Machine-learning estimates for possibly hypothetical materials (not simulated directly).

According to ML-HSE06 + spin-orbit coupling, the Al0.6875Ga0.3125As/Al0.75Ga0.25As0.75P0.25 heterojunction, coherently strained to (001)-oriented InP (remark: this method failed a lab check) has a CBO (Al0.75Ga0.25As0.75P0.25 − Al0.6875Ga0.3125As) of -0.15 eV.
According to ML-r²SCAN with HSE06's shift, amorphous Si46Al38B9Zr7 oxynitride with 46% N (remark: a learned potential made the glass; this method failed a lab check) has a predicted Tauc band gap of 4.10 eV.
At the ML-r²SCAN+rVV10 level, NiPS3 (2L) (remark: this method failed a lab check) shows a work of adhesion of 0.276 J/m2.
At the ML-r²SCAN with hybrid band edges level, amorphous Ti0.8Hf0.2O2 on monolayer MoTe2 (remark: a learned potential made the glass; this method failed a lab check) shows a conduction-edge offset (Ti0.8Hf0.2O2 minus MoTe2) of 0.07 eV.
At the ML-r2SCAN level, the (11-20) surface of AgI in P63mc shows an ionization potential (IP) of 6.04 eV.
At the ML-r2SCAN level, BiNO4 in Pnma shows an ε_inf of 4.23.
According to ML-r²SCAN+U and HSE06, FeLaTeO6 in P-31c has an ε_s of 15.9.
At the ML-r2SCAN level, a neutral vacant As site (Va_As) in BeSnAs2 (beryllium tin arsenide) in I-42d (As-rich) shows a ΔE_f of 2.27 eV.